Crystal; Symmetry; Functional; Phonon-limited resistivity at 300 K [μΩ cm]
intermetallic Y8MgIn8Pd7; P-6m2, #187; ML-r2SCAN; 52
intermetallic Cu4HgIn; Amm2, #38; ML-r2SCAN; 7.6
Y2Mn3Ge5 (yttrium manganese germanide); Ibam, #72; ML-r2SCAN; 112
intermetallic Sr3CaIr8; R3m, #160; ML-r2SCAN; 110
La4AmTe3; P63/mmc; ML-r2SCAN; 96
Be8BC2N; P4/mmm, #123; ML-r2SCAN; 15.5
NaLa3Zr4N8 (sodium lanthanum zirconium nitride); R-3m, #166; ML-PBEsol; 35.6
intermetallic CaLaMg6; Amm2, #38; ML-PBEsol; 44.5
intermetallic ScCu2Ga; Fm-3m, #225; ML-r2SCAN; 17.5
YRh2Ge (yttrium rhodium germanide); P6_3/mmc, #194; ML-r2SCAN; 35.6
AuCdPt; F-43m; ML-r2SCAN; 4.9
Mn3Nb3Po4As2; P1, #1; ML-r2SCAN; 139
SrCaB12 (strontium calcium boride); R-3, #148; ML-r2SCAN; 20.8
Sr2Zr7Ni2As4 (strontium zirconium nickel arsenide); Cmce, #64; ML-r2SCAN; 95
Ti9Ni6Ge5Sb2P3; P-4m2, #115; ML-PBEsol; 56
Mn6O5 (manganese oxide); C2/m, #12; ML-r2SCAN; 64
La2BiTe (lanthanum bismuth telluride); R-3m, #166; ML-r2SCAN; 28.3
Ca5Ru2N6 (calcium ruthenium nitride); R-3m, #166; ML-r2SCAN; 139
Ni4C3; R-3m; ML-r2SCAN; 25.1
intermetallic RbAg2Au3; Cmmm, #65; ML-r2SCAN; 11.4
SrZr3N4 (strontium zirconium nitride); Pc, #7; ML-PBEsol; 34.9
Bi5Te4Pt4Pb3; Fm-3m, #225; ML-r2SCAN; 91
Ti3SnAl2; P-3m1; ML-PBEsol; 33.8
Sn6Ge3Mo4C; R-3m, #166; ML-r2SCAN; 58